Surrogate-model predictions

We ran ML-estimated r2SCAN+rVV10 on Pbam Ru5Si3(100) on Fd-3m Si(100) (remark: this method failed a lab check: work of separation) and found that its separation work is 4.2 J/m².
When Pm-3m HoRh(111) on P63/mmc Ta2GaC(0001) is calculated with ML-estimated r2SCAN+rVV10, the separation work is 4.2 J/m².
When TiN (001) on top of V-terminated V3Si (001) is calculated with ML-estimated r2SCAN+rVV10 (remark: this method has passed no lab check, and failed one on pairs that react), the ideal work of separation (W_sep) is 2.8 J/m².
We ran ML-estimated r2SCAN+rVV10 on P21 HfZrO4(001) [ferroelectric hafnia (100)] on Pbca HfO2(010) and found that its separation work is 3.8 J/m².
When Pm-3m NiAl(110) on I41md NbAs(103) is calculated with ML-estimated r2SCAN+rVV10, the separation work is 2.1 J/m².
When cubic LaZn (100) on top of orthorhombic Ti3B4 (001) is calculated with ML-estimated r2SCAN+rVV10, the separation work is 2.8 J/m².
We ran ML-estimated r2SCAN+rVV10 on P63mc MoN(11-20) on Pnnm PtGe2(010) and found that its separation work is 2.4 J/m².
We ran ML-estimated r2SCAN+rVV10 on cubic Pd3Sn (111) on top of GaSe (0001) (P63/mmc) (remark: this method failed a lab check: work of separation) and found that its separation work is 0.7 J/m².
We ran ML-estimated r2SCAN+rVV10 on trigonal ZrTe2 (0001) on top of rhombohedral La2GeI2 (0001) (remark: this method failed a lab check: work of separation) and found that its separation work is 0.2 J/m².
We ran ML-estimated r2SCAN+rVV10 on monoclinic TaS3 (10-1) on top of orthorhombic ScAlN2 (010) [wurtzite (10-10)] (remark: this method failed a lab check: work of separation) and found that its separation work is 1.3 J/m².
When P63/mmc Co(10-11) on P63/mmc MnTe(10-10) is calculated with ML-estimated r2SCAN+rVV10 (remark: this method failed a lab check: work of separation), the separation work is 1.6 J/m².
We ran ML-estimated r2SCAN+rVV10 on cubic LiBr (110) on top of hexagonal NaO (10-10) and found that its separation work is 0.8 J/m².